# A fitted model's guesses for real and hypothetical materials

Within ML-r²SCAN, quasi-harmonic to first order, As1 O6 Sb1 Zn1 (P-31c, #163) is found to have a mean linear thermal expansion at 300 K by r2SCAN of 8.8 10⁻⁶/K. Sm on a ZnO (0001) substrate was studied in ML-r2SCAN, where its interface energy equals -7.10 J/m². P4 Pd6 Sr1 (P-4m2, #115) was studied in ML-r2SCAN, where its bulk modulus equals 138 GPa. A (101) slab of Mn1 Si1 Y1 (Pnma, #62) was studied in ML-r2SCAN, where its work function equals 2.96 eV. Within ML-r²SCAN+rVV10 with HSE06 band edges, Mn on Cd's site in Hg3CdS4 (I-42m) (in the growth that favours it most) (remark: further charges may be stable) is found to have a formation energy with Fermi level in mid gap of -0.11 eV. the HfO2/AlPd interface was studied in ML-r2SCAN (remark: a learned potential made the glass), where its unrelaxed work of separation equals 1.75 J/m². Li4PbRhO6 (C2) was studied in ML-r²SCAN and r²SCAN+rVV10, where its electronic permittivity equals 5.80. cubic MgO (100) on an orthorhombic Bi2SiO5 (110) substrate, lattice match 2 was studied in ML-r²SCAN+rVV10 with HSE06 band edges, where its valence offset (film less substrate) equals -0.02 eV.